Read every value below as a machine-learned estimate of what the stated method would give, not as a calculation or measurement. Some random noise has been added.

For reference, the surrogate r2SCAN dopant segregation energy (positive if the dopant prefers the semiconductor interior to every interface site) for TiAl2 (relaxed from COD 1528043) on Si(110) with P on the Si sublattice at the interface (remark: an idealized interface) is about -0.9 eV.
Method: surrogate HSE06; property: pair dissociation energy (energy needed to split the neutral pair into isolated neutral defects); structure: the nearest-neighbour pair of W at an interstitial site and a single As atom replacing Hf in HfO2 (Pca21); value: about 3.4 eV.
For the Mo(110)/BaO-ended cubic perovskite-type BaTiO3(001) stack with 4.7 Mn atoms per square nanometre between the layers (remark: not checked against measurements), surrogate r2SCAN gives the work of separation as 1.5 J/m2.
Within the surrogate r2SCAN+rVV10 approximation, the impurity-modified work of separation for an interface holding a sheet density of 6.0e14 Ti atoms per cm² between Co(0001) and Al-ended 211 MAX-type V2AlC(0001) (remark: this method has passed no lab check, and failed one on pairs that react) takes the value 2.25 J/m².
Evaluating the binding energy (energy released when two neutral defects form a neutral pair) for one Mn atom in an interstitial position as a nearest neighbour of Fe at an interstitial site in Ge with surrogate HSE06 gives about 1.96 eV.
We report the surrogate HSE06 binding energy (neutral pair relative to its separate neutral parts, positive if bound) for the nearest-neighbour configuration of Ni occupying one Cd site and an interstitial Pd atom in CdTe as 1.0 eV.
The table lists the surrogate r2SCAN dopant segregation energy (positive if the dopant prefers the semiconductor interior to every interface site) for Mg at a site normally held by Si at the boundary between SiGe(001) and a film of amorphous La0.6Sc0.4O1.5 (remark: an idealized interface; a learned potential made the glass) as -1.3 eV.
Checked the surrogate r2SCAN interface segregation energy (referenced to the dopant inside the semiconductor, negative if the best interface site attracts it) for a substitutional Bi atom at an interface site in the amorphous La0.6Sc0.4O1.5/SiGe(001) stack (remark: an idealized interface; a learned potential made the glass) and got -0.64 eV.
The surrogate r2SCAN number for the relaxed work of adhesion of a layer of Co(0001) on a substrate of X2 oxyorthosilicate-type Y2SiO5(-111) with B at a coverage of 0.38 ML sandwiched between them (remark: not checked against measurements) is about 2.1 J/m2.
